We used a machine-learned model to estimate what the named method would give for every value below; these are not calculations or measurements. Some random noise has been added.

Note that the ML-predicted DFT-r2SCAN segregation energy (best interface site versus semiconductor bulk, negative values favour pile-up) for substitutional Mg sitting between the Mg film and the Si(110) surface (remark: an idealized interface) is about -1.88 eV.
If ML-predicted DFT-HSE06 is used for a pair made of a substitutional Al impurity and W at an interstitial site (Al<sub>Si</sub>–W<sub>i</sub>) in Si, the resulting pairing energy (neutral defects, isolated defects minus complex) is 1.6 eV.
Applied to the RuAl(110)-on-YF₃(111) interface carrying H impurities at 1.2e15 cm⁻² (remark: not checked against measurements), ML-predicted DFT-r2SCAN gives the relaxed work of adhesion as 0.3 J m-2.
For WC-terminated W₂C(110) covered first with a sheet density of 1.1e15 H atoms per cm² and then with TiN(001) (remark: not checked against measurements), the relaxed separation work (lower of the values for leaving the impurity on the film or on the substrate) at the ML-predicted DFT-r2SCAN level of theory is about 1.10 J m-2.
At the ML-predicted DFT-r2SCAN level, the segregation energy (final minus initial energy as the dopant leaves the semiconductor interior for the best interface site) for Se substituting for Si at the plane of contact between Lu₅Si₃ and Si(001) (remark: an idealized interface) is -3.2 eV.
Method: ML-predicted DFT-r2SCAN; property: impurity-modified work of separation; structure: W(110) in contact with polar orthorhombic hafnia-structured ZrO₂(110) across an interface containing a sheet density of 8.1e14 Cl atoms per cm² (remark: not checked against measurements); value: 0.2 J m-2.
As for interstitial Ru at the interface of Ge(110) with an overlayer of V₃Si (remark: an idealized interface), the best-site segregation energy with ML-predicted DFT-r2SCAN comes out at -3.50 eV.
Based on ML-predicted DFT-r2SCAN, the segregation energy (final minus initial energy as the dopant leaves the semiconductor interior for the best interface site) for B substituting for Si where YGa₆ meets Si(001) (remark: an idealized interface) is estimated at -1.0 eV.
This section concerns CoAl(110)/ε-TaN-structured TaN(112̄0) with an amount of Mn equivalent to 0.14 ML between film and substrate (remark: not checked against measurements), whose relaxed film-substrate work of separation in ML-predicted DFT-r2SCAN is 1.73 J m-2.
The relaxed work of separation that ML-predicted r2SCAN+rVV10 assigns to the Nb(110)-on-YB-terminated YB₂(112̄1) interface carrying an amount of Cl equivalent to 0.33 ML (remark: this method has passed no lab check, and failed one on pairs that react) is 2.16 J m-2.
For Zn at an interstitial site at the interface between Ti₅Si₃ (Mn5Si3 type) and SiGe(001) (remark: an idealized interface), the interface segregation energy at the ML-predicted DFT-r2SCAN level of theory is -2.30 eV.
Within the ML-predicted DFT-r2SCAN approximation, the relaxed separation energy per unit area for Sb(0001) on MgTiO₃(101̄4) with 5.3e14 atoms/cm² of B trapped beneath the film (remark: not checked against measurements) takes the value 0.17 J m-2.
This section concerns a layer of In(101) on a substrate of LiF(001) with 12.7 atoms of Cl per square nanometre sandwiched between them (remark: not checked against measurements), whose work of separation (relaxed separated slabs minus the joined interface, per unit area, with the impurity on its preferred side) in ML-predicted DFT-r2SCAN is 0.3 J m-2.
ML-predicted DFT-r2SCAN predicts the best-site segregation energy (interface minus semiconductor interior) for a single Ga atom replacing Ge at the Nb/Ge(001) interface (remark: an idealized interface) to be -0.3 eV.
The ML-predicted DFT-HSE06 number for the binding energy Eb for neutral defects (positive = bound) of interstitial Pd complexed with O-site Bi (Pd_i–Bi_O) in bixbyite indium oxide (Ia-3) is 2.2 eV.
The ML-predicted DFT-HSE06 number for the pairing energy (> 0 is attractive) for neutral pair from neutral constituents of the nitrogen-palladium pair ($\mathrm{N_{i}}$–$\mathrm{Pd_{Si}}$) in alpha-quartz silicon dioxide (P3$_{2}$21, trigonal) is about 3.4 eV.
The neutral-interstitial binding energy that ML-predicted DFT-HSE06 assigns to an extra Zr atom between lattice sites attached to a dopant-vacancy complex of composition Bi2V in diamond-cubic Ge (Fd-3m) is 2.0 eV.
